Approximate values: calculated results with some random noise added.

Property: top of the highest hop in which the guest moves; system: the carbon–vacancy pair moving on the nitrogen sublattice in WC-type TaN; approximate DFT-r2SCAN value: about 4.27 eV.
The approximate r2SCAN with hybrid band edges prediction for the hole barrier of a-Hf0.6La0.4O1.8/4H-SiC (remark: a learned potential made the glass) is 2.76 eV.
Entry for Se replacing Si in atomic layer 1 of the interface between amorphous Ti0.50(Si,Ge)0.50 and Si0.5Ge0.5 (site 1, coordinated to 2 Ge and 2 Si, wide sample 1): approximate HSE06 with spin–orbit coupling segregation energy from the bulk = -2.28 eV.
The approximate HSE06 with spin–orbit coupling prediction for the electron barrier from the first layer into the second of the junction between MgS0.625Se0.125Te0.25 and ZnSe1−xTex (x = 0.1875), strained to InP (001) is -0.75 eV.
For the binding energy (positive if they attract) (Fermi level at mid-gap) of Sc on Al's site next to interstitial H in wurtzite AlN (P63mc), approximate DFT-HSE06 yields about 0.5 eV.
Approximate DFT-HSE06 predicts the binding energy (positive if they attract) (between neutral defects) for the magnesium-silicon pair (Mg_Hf–Si_Hf) in polar orthorhombic HfO2 (Pca2_1) (remark: the host may rearrange around Mg_Hf–Si_Hf(0); the host may rearrange around Mg_Hf(0)) to be about 1.45 eV.
System: 1L-MoxW1−xS2 (x = 0.75)/1L-SiH (remark: this method failed a lab check: barrier for holes); functional: approximate r2SCAN+rVV10 with HSE06 band edges; hole barrier from the lower sheet into the upper: about 0.28 eV.
Our approximate PBE0 estimate of the binding energy (positive if they attract) (Ti_Zr(0) + v_O(+2) → Ti_Zr–v_O(+2)) for Ti on Zr's site next to a vacancy of O in monoclinic ZrO2 (P21/c) is about 0.67 eV.
